At the ML-r²SCAN+rVV10 level, amorphous N56Sr44 oxide (remark: a learned potential made the glass) shows a mass density of 4.06 g/cm^3.

At the ML-r²SCAN+rVV10 level, Ga$_{0.53}$Si$_{0.38}$Ti$_{0.09}$O$_{x}$ glass (remark: a learned potential made the glass) shows a mass density of 3.66 g/cm^3.

According to ML-r²SCAN+rVV10, Si$_{0.6}$B$_{0.22}$Ti$_{0.1}$Mg$_{0.08}$O$_{x}$ glass (remark: a learned potential made the glass) has a mass density of 2.32 g/cm^3.

At the ML-r²SCAN+rVV10 level, amorphous Zn63Se26Sn11 oxide (remark: a learned potential made the glass) shows a mass density of 5.38 g/cm^3.

At the ML-r²SCAN+rVV10 level, Sc-Si-Al-O-N glass (cation ratio Sc:Si:Al = 40:35:25, N/(N+O) = 0.19) (remark: a learned potential made the glass) shows a mass density of 3.18 g/cm^3.

At the ML-r²SCAN+rVV10 level, amorphous P58Si30Sr12 oxynitride with 48% N (remark: a learned potential made the glass) shows a mass density of 3.04 g/cm^3.

At the ML-r²SCAN+rVV10 level, In$_{0.49}$Sn$_{0.42}$W$_{0.09}$O$_{x}$ glass (remark: a learned potential made the glass) shows a mass density of 6.80 g/cm^3.

According to ML-r²SCAN+rVV10, Ge–Te glass (56 at.% Ge and 44 at.% Te) (remark: a learned potential made the glass) has a mass density of 5.49 g/cm^3.

At the ML-r²SCAN+rVV10 level, Te–Se–S glass (80 at.% Te, 2 at.% Se and 18 at.% S) (remark: a learned potential made the glass) shows a mass density of 5.28 g/cm^3.

At the ML-r²SCAN+rVV10 level, YZrO$_{x}$ glass (Y:Zr = 79:21) (remark: a learned potential made the glass) shows a mass density of 5.19 g/cm^3.

According to ML-r²SCAN+rVV10, Hf-Y-Zr-Si-O-N glass (cation ratio Hf:Y:Zr:Si = 59:21:14:6, N/(N+O) = 0.3) (remark: a learned potential made the glass) has a mass density of 7.87 g/cm^3.

At the ML-r²SCAN+rVV10 level, amorphous Al81Sn19 oxide (remark: a learned potential made the glass) shows a mass density of 4.08 g/cm^3.

At the ML-r²SCAN+rVV10 level, Sr$_{0.55}$Ga$_{0.36}$Ge$_{0.09}$O$_{x}$ glass (remark: a learned potential made the glass) shows a mass density of 4.68 g/cm^3.

According to ML-DFT-r2SCAN, Fe–Co–P glass (56 at.% Fe, 29 at.% Co and 15 at.% P) (remark: a learned potential made the glass) has a mass density of 7.58 g/cm^3.

At the ML-r²SCAN+rVV10 level, Al–Te–Se glass (41 at.% Al, 49 at.% Te and 10 at.% Se) (remark: a learned potential made the glass) shows a mass density of 4.46 g/cm^3.

At the ML-r²SCAN+rVV10 level, Zn–As–Te–Se glass (7 at.% Zn, 45 at.% As, 21 at.% Te and 27 at.% Se) (remark: a learned potential made the glass) shows a mass density of 4.89 g/cm^3.

At the ML-r²SCAN+rVV10 level, indium zinc tin oxide glass (In$_{0.54}$Zn$_{0.32}$Sn$_{0.14}$O$_{1.41}$) (remark: a learned potential made the glass) shows a mass density of 6.55 g/cm^3.

According to ML-r²SCAN+rVV10, Si-Hf-Y-O-N glass (cation ratio Si:Hf:Y = 51:38:11, N/(N+O) = 0.43) (remark: a learned potential made the glass) has a mass density of 5.89 g/cm^3.

According to ML-r²SCAN+rVV10, Lu–As–Se glass (17 at.% Lu, 28 at.% As and 55 at.% Se) (remark: a learned potential made the glass) has a mass density of 5.57 g/cm^3.

According to ML-r²SCAN+rVV10, amorphous Ge17Ga21S55Te7 (remark: a learned potential made the glass) has a mass density of 3.50 g/cm^3.

According to ML-r²SCAN+rVV10, amorphous Nb79La21 oxide (remark: a learned potential made the glass) has a mass density of 4.83 g/cm^3.

At the ML-r²SCAN+rVV10 level, amorphous Ge9Te74Se17 (remark: a learned potential made the glass) shows a mass density of 5.40 g/cm^3.

At the ML-r²SCAN+rVV10 level, amorphous Ge56Sn18Se26 (remark: a learned potential made the glass) shows a mass density of 5.37 g/cm^3.

At the ML-r²SCAN+rVV10 level, amorphous Al46Te54 (remark: a learned potential made the glass) shows a mass density of 4.48 g/cm^3.